Estimated by a model fitted to DFT

When ruthenium diboride (110) deposited on wurtzite copper(I) iodide (10-10) is calculated with estimated r2SCAN+rVV10 (remark: this method failed a lab check: work of separation), the interfacial work of separation is 1 J/m^2.

When magnesium bismuthate (110) deposited on tin dioxide (110) is calculated with estimated r2SCAN+rVV10, the interfacial work of separation is 2.8 J/m^2.

When scandium monogermanide (001) deposited on iron diphosphide (001) is calculated with estimated r2SCAN+rVV10 (remark: this method failed a lab check: work of separation), the interfacial work of separation is 2.7 J/m^2.

We ran estimated r2SCAN+rVV10 on tetragonal barium titanate (100) deposited on Ca4P2O(001) and found that its interfacial work of separation is 1.6 J/m^2.

When platinum(111) deposited on LaMg2(111) is calculated with estimated r2SCAN+rVV10, the interfacial work of separation is 4.3 J/m^2.

When YGa2(10-11) deposited on protactinium(101) is calculated with estimated r2SCAN+rVV10, the interfacial work of separation is 2.6 J/m^2.

When the strontium(001)–vanadium monoboride (101) (CrB structure) interface is calculated with estimated r2SCAN+rVV10 (remark: this method has passed no lab check, and failed one on pairs that react), the interfacial work of separation is 1.9 J/m^2.

When praseodymium bromide (10-10) deposited on Ba2PCl(0001) is calculated with estimated r2SCAN+rVV10, the interfacial work of separation is 0.6 J/m^2.

We ran estimated r2SCAN+rVV10 on tantalum dioxide (100) deposited on niobium digermanide (0001) and found that its interfacial work of separation is 1.6 J/m^2.

When ruthenium(0001) deposited on RbLaO2(0001) is calculated with estimated r2SCAN+rVV10 (remark: this method failed a lab check: work of separation), the interfacial work of separation is 0.5 J/m^2.

We ran estimated r2SCAN+rVV10 on molybdenum phosphide (10-10) deposited on rhodium(100) and found that its interfacial work of separation is 4.8 J/m^2.

When Cmcm FeAl6(001) on P63/mmc Sr(10-10) is calculated with estimated r2SCAN+rVV10, the interfacial work of separation is 1.8 J/m^2.

When Pm-3m TmTl(100) on Cmcm MgTi2O5(110) is calculated with estimated r2SCAN+rVV10 (remark: this method failed a lab check: work of separation), the interfacial work of separation is 2.5 J/m^2.

We ran estimated r2SCAN+rVV10 on the scandium(0001)–Ti-terminated Ti2AlC(0001) (211 MAX structure) interface (remark: this method has passed no lab check, and failed one on pairs that react) and found that its interfacial work of separation is 3.3 J/m^2.

When tetragonal yttrium disilicide (001) deposited on SrNbO3(010) is calculated with estimated r2SCAN+rVV10, the interfacial work of separation is 2.3 J/m^2.

When LuMg(100) deposited on zinc metasilicate (110) is calculated with estimated r2SCAN+rVV10 (remark: this method failed a lab check: work of separation), the interfacial work of separation is 3 J/m^2.

We ran estimated r2SCAN+rVV10 on titanium dioxide (110) [P4_2/mnm] deposited on RbLuO2(0001) and found that its interfacial work of separation is 0.6 J/m^2.

We ran estimated r2SCAN+rVV10 on zirconium monosilicide (001) deposited on copper(II) sulfide (0001) and found that its interfacial work of separation is 2.2 J/m^2.

We ran estimated r2SCAN+rVV10 on titanium diantimonide (101) deposited on Te2SO7(010) (remark: this method failed a lab check: work of separation) and found that its interfacial work of separation is 0.5 J/m^2.

We ran estimated r2SCAN+rVV10 on ZrW2(110) deposited on perovskite calcium stannate (100) (remark: this method failed a lab check: work of separation) and found that its interfacial work of separation is 3.7 J/m^2.

When Sr2GeSe4(100) deposited on calcium titanate (100) is calculated with estimated r2SCAN+rVV10, the interfacial work of separation is 0.7 J/m^2.

When V3B4(110) deposited on BaNb4O6(001) is calculated with estimated r2SCAN+rVV10, the interfacial work of separation is 2.8 J/m^2.

We ran estimated r2SCAN+rVV10 on iridium(110) deposited on LiRhO2(10-14) (remark: this method failed a lab check: work of separation) and found that its interfacial work of separation is 2.7 J/m^2.

When zirconium dodecaboride (100) deposited on scandium nitride (100) is calculated with estimated r2SCAN+rVV10 (remark: this method failed a lab check: work of separation), the interfacial work of separation is 3 J/m^2.

We ran estimated r2SCAN+rVV10 on Hf2Te(001) deposited on LaCd(110) and found that its interfacial work of separation is 1.4 J/m^2.

We ran estimated r2SCAN+rVV10 on indium phosphide (100) deposited on AgIn5Se8(001) and found that its interfacial work of separation is 1 J/m^2.

We ran estimated r2SCAN+rVV10 on P-3m1 ZrS2(0001) on I4/mcm RbN3(100) and found that its interfacial work of separation is 0.3 J/m^2.

We ran estimated r2SCAN+rVV10 on monoclinic molybdenum dioxide (010) deposited on silver(100) and found that its interfacial work of separation is 0.9 J/m^2.

When PtAl(111) deposited on bcc tungsten(111) is calculated with estimated r2SCAN+rVV10, the interfacial work of separation is 4.8 J/m^2.

We ran estimated r2SCAN+rVV10 on RbHoS2(0001) deposited on cobalt aluminate (100) and found that its interfacial work of separation is 0.5 J/m^2.

We ran estimated r2SCAN+rVV10 on scandium oxysulfide (0001) deposited on potassium aurate (011) and found that its interfacial work of separation is 0.7 J/m^2.

When cadmium(0001) deposited on Pm(0001) is calculated with estimated r2SCAN+rVV10, the interfacial work of separation is 1.8 J/m^2.